Values estimated by a neural network (not calculations)

formula & space group & theory & magnitude of the spin polarization at the Fermi level [%] \\
\hline
V-Ga-Ru compound V$_{2}$GaRu & #139 & ML-r²SCAN & 0.1 \\